Throughout this document, values are a machine-learned model's estimates of what the named functional would produce, not calculations or measurements. Some random noise has been added.

The ML-predicted hybrid DFT (HSE06) functional places the stepwise interstitial binding energy for a complex of one vacancy and four Zn on adjoining lattice sites in Ge (germanium) with an interstitial molybdenum atom attached (remark: all defects neutral) at 2.3 eV.
The ML-predicted hybrid DFT (HSE06) prediction for the binding energy of the complex (neutral pair from neutral constituents, positive = bound) of the Mg_Si-Li_Si associate in 3C-silicon carbide is 0.25 eV.
Our ML-predicted hybrid DFT (HSE06) estimate of the binding energy (positive if they attract) (between neutral defects) for the zirconium–sulfur complex (Zr_Ge–S_i) in tetragonal GeO2 is 0.9 eV.
Within the ML-predicted hybrid DFT (HSE06) approximation, the neutral-pair binding energy for the 1NN complex of calcium occupying one Te site with oxygen substituting for Mo in monolayer MoTe2 takes the value 2.08 eV.
Note on substitutional Zr on the In site next to substitutional C on the O site in bixbyite In2O3 (Ia-3): complex binding energy for neutral defects (positive means attraction) with ML-predicted hybrid DFT (HSE06) is about 1.0 eV.
For the sequential binding energy (energy with which the preformed neutral cluster holds one further neutral interstitial) for an interstitial silver atom added to a complex of one vacancy and four B on adjoining lattice sites in Si, the ML-predicted hybrid DFT (HSE06) value is about 3.42 eV.
According to ML-predicted DFT (r2SCAN), the interface segregation energy (lowest-energy interface site minus semiconductor bulk site) for a single antimony atom replacing Si sitting between the SrO film and the SiGe(001) surface (remark: an idealized interface; a learned potential made the glass) equals -0.29 eV.
Going by ML-predicted hybrid DFT (HSE06), the pair binding energy (neutral pair from neutral constituents, positive = bound) for the C-Cr pair (C$_\text{Si}$–Cr$_\text{Si}$) in Si-I should be 1.3 eV.
With ML-predicted DFT (r2SCAN), the bulk-to-interface segregation energy for an extra titanium atom between lattice sites at the Si(110) face beneath a layer of Zr5Ge3 (Mn5Si3 type) (remark: an idealized interface) is about -2.4 eV.
With the ML-predicted DFT (r2SCAN) functional, the energy of segregation (dopant at the optimal interface site minus dopant in the semiconductor) for the TiSe (relaxed from COD 1538229)/Si(001) interface with one copper atom in an interstitial position (remark: an idealized interface) works out to about -1.1 eV.
Result for substitutional gallium in the interfacial region of NiSi2 (fluorite type)/Si(110) (remark: an idealized interface), ML-predicted DFT (r2SCAN) level, dopant segregation energy (positive if the dopant prefers the semiconductor interior to every interface site): -0.92 eV.
What does ML-predicted hybrid DFT (HSE06) give for the E_bind for neutral defects (positive means attraction) of a vacancy of W next to interstitial Au in 2H-WS2 (P63/mmc)? about 1.9 eV.
When a tin–vacancy defect pair (Sn_Hf–V_O) in ferroelectric orthorhombic hafnium oxide is treated with ML-predicted hybrid DFT (HSE06), the E_b (positive if bound) for neutral pair from neutral constituents is about 0.35 eV.
Checked the ML-predicted DFT (r2SCAN) work of separation after relaxation for the Ir(001)/LiF(110) (rock salt structure) junction incorporating chlorine impurities at 3.0e14 cm⁻² (remark: not checked against measurements) and got 0.1 J m⁻².
Method: ML-predicted DFT (r2SCAN); property: relaxed work of separation (cost per unit area of detaching the film, with the impurity on the more favourable face); structure: Fe(110) bonded to Pd-ended PdCoO2(0001) (delafossite structure) with 1/4 ML of hydrogen in between (remark: not checked against measurements); value: 4.05 J m⁻².
We report the ML-predicted hybrid DFT (HSE06) interstitial trapping energy for the complex formed when copper at an interstitial site joins a vacancy with four N on neighbouring lattice sites in silicon (remark: all defects neutral) as 0.7 eV.
